Surrogate-model predictions

We ran ML-HSE06 on silver on a lattice site complexed with a vanadium interstitial in silicon (Si) (remark: shallow levels aren't counted) and found that its ε(0/-) − E$_{v}$ is 0.92 eV.
When Sr on Si's site next to interstitial vanadium (V, which isn't a vacancy) in β-Si3N4 (space group P63/m) is calculated with surrogate HSE06 (remark: shallow levels aren't counted), the ε(-/2-) − E$_{v}$ is 5.07 eV.
When Cd on Ga's site next to interstitial N in wurtzite GaN (space group P63mc) is calculated with ML-HSE06 (remark: shallow levels aren't counted), the ε(0/-) − E$_{v}$ is 2.66 eV.
When the (Vac$_\text{O}$–Cr$_\text{i}$) defect complex in monoclinic zirconium dioxide (space group P2$_{1}$/c) is calculated with ML-HSE06 (remark: shallow levels aren't counted), the ε(-/2-) − E$_{v}$ is 5.01 eV.